Be2AlPN4 (space group I-4, no. 82), temperature: 300 K / ML-DFT-r2SCAN / lattice thermal conductivity κ_l in the absence of isotopic disorder 142 W/(m·K)
LiAlSi2C3 (space group P63/mmc, no. 194), temperature: 300 / ML-DFT-r2SCAN / r2SCAN-BTE orientationally averaged lattice thermal conductivity at room temperature in the isotopically pure limit 39 W/(m·K)
RbGePSeS6 (space group P-1, no. 2) / ML-DFT-r2SCAN / r2SCAN-BTE orientationally averaged lattice thermal conductivity at room temperature in the isotopically pure limit 0.53 W/(m·K)
Ti2Co2SnTe (space group P-4m2), temperature: 300 / ML-r²SCAN+rVV10 / r2SCAN-BTE orientationally averaged lattice thermal conductivity at room temperature in the isotopically pure limit 21.4 W/(m·K)
InTe4Se2 (space group P1) / ML-r²SCAN+rVV10 / r2SCAN-BTE orientationally averaged lattice thermal conductivity at room temperature in the isotopically pure limit 0.58 W/(m·K)
Zn16Ti7SiO32 (space group C2/m, no. 12), temperature: 300 / ML-DFT-r2SCAN / r2SCAN-BTE orientationally averaged lattice thermal conductivity at room temperature in the isotopically pure limit 3.7 W/(m·K)
Ba4SnN4 (space group P-1) / ML-r²SCAN+rVV10 / r2SCAN-BTE orientationally averaged lattice thermal conductivity at room temperature in the isotopically pure limit 1.03 W/(m·K)
RaSrZnP2 (space group Cmc21, no. 36) / ML-r²SCAN+rVV10 / r2SCAN-BTE orientationally averaged lattice thermal conductivity at room temperature in the isotopically pure limit 1.80 W/(m·K)